Compound, Space group, Functional, Elastic anisotropy (universal index)
Ir6Ni2In15Zn5, I4/mmm, ML-r2SCAN meta-GGA, 0.263
YbTeCl7, P1, ML-r2SCAN+U+rVV10, 2.03